Machine-learning estimates, not calculations

[ML-HSE06] 4H-SiC, (F_C + B_Si) complex: pair binding energy for B_Si′ + F_C• → (B_Si-F_C)× (positive if bound) = 1.64 eV
[estimated HSE06] molybdenite (MoS2) (space group P63/mmc), (W_Mo + Ta_Mo) complex: pair binding energy for Ta_Mo′ + W_Mo× → (Ta_Mo-W_Mo)′ (positive if bound) = -0.13 eV
[ML-HSE06] anatase TiO2, (Mn_i + W_Ti) complex: pair binding energy for W_Ti•• + Mn_i•• → (W_Ti-Mn_i)•••• (positive if bound) = -0.28 eV
[estimated HSE06] monoclinic ZrO2 (space group P21/c), C on Zr's site next to Te on O's site: pair binding energy for neutral defects (positive if bound) = 2.67 eV
[estimated HSE06] InGaZnO4 (space group P2/m), (Ti_Zn + Ca_Zn) complex, an ordered alloy: pair binding energy for neutral defects (positive if bound) = 0.13 eV
[ML-estimated HSE06] theta-Al2O3, (Li_i + As_Al) complex: pair binding energy for As_Al•• + Li_i• → (As_Al-Li_i)••• (positive if bound) = -1.04 eV
[ML-predicted HSE06] cubic Y2O3 (space group Ia-3), Sb on Y's site next to interstitial Li: pair binding energy for Sb_Y′′ + Li_i× → (Sb_Y-Li_i)′′ (positive if bound) = 1.21 eV
[surrogate HSE06] wurtzite GaN (space group P63mc), Fe on Ga's site next to interstitial Cr: pair binding energy for Fe_Ga× + Cr_i••• → (Fe_Ga-Cr_i)••• (positive if bound) = 0.34 eV